Crystal & Symmetry & System & Method & Remark & Result \\
\hline
Mg$_{3}$Nb$_{6}$Se$_{11}$ & P-3m1 & Mg vacancy migration, ion charge: 2, path: the easiest & ML-r2SCAN on a learned potential's paths & - & diffusion barrier 1.0 eV \\
glassy (HfO$_{2}$)$_{0.42}$(PbO)$_{0.25}$(GeO$_{2}$)$_{0.16}$(ZrO$_{2}$)$_{0.17}$ & - & - & ML-r2SCAN+rVV10 & a learned potential made the glass & ρ 7.6 g/cm³ \\
1L-α-In$_{2}$Se$_{3}$ (tetrahedral In down)/Ru (11-20) interface & - & - & ML-r2SCAN+rVV10 & - & W$_{ad}$ (unrelaxed) 4.9 J/m^2 \\
stack of two SiH monolayers & - & - & ML-r2SCAN+rVV10 & this method failed a lab check & work of separation 0.16 J/m^2 \\
(100)-oriented V$_{4}$GeS$_{8}$ surface & F-43m & - & ML-r²SCAN & - & ionization energy 5.3 eV \\
Y$_{4}$HfP$_{5}$ & I4/mmm & neutral missing Hf atom, Hf-rich & ML-r²SCAN & - & E$_{form}$ 4.6 eV \\
HgMgS (18.75% Hg)/AlGaAs (43.75% Al) interface, pseudomorphic on GaAs(001) & - & - & ML-HSE06 + spin-orbit coupling & this method failed a lab check & valence band offset (Hg$_{0.1875}$Mg$_{0.8125}$S relative to Al$_{0.4375}$Ga$_{0.5625}$As) -1.7 eV \\
SrCuSF & P4/nmm & Mg replacing Cu & ML-HSE & further charges may be stable & (0/+) thermodynamic transition level above the valence band edge 2.7 eV \\
(010)-oriented Rb$_{3}$(SH)S surface & P2$_{1}$/c & - & ML-r2SCAN+rVV10 & - & ionization energy 2.8 eV \\
In$_{0.375}$Ga$_{0.625}$As$_{0.8125}$Sb$_{0.1875}$/In$_{0.1875}$Ga$_{0.8125}$As$_{0.1875}$Sb$_{0.8125}$ interface, pseudomorphic on InP(001) & - & - & ML-HSE06 + spin-orbit coupling & this method failed a lab check & valence band offset (In$_{0.375}$Ga$_{0.625}$As$_{0.8125}$Sb$_{0.1875}$ relative to In$_{0.1875}$Ga$_{0.8125}$As$_{0.1875}$Sb$_{0.8125}$) -0.5 eV \\
Sc6Si2TeP2S4 & Cm & - & ML-r²SCAN & - & ΔH$_{f}$ -1.6 eV/atom \\
Ca5Ge2N6 & C2/m & - & ML-r²SCAN & - & effective mass of electrons 0.4 mₑ \\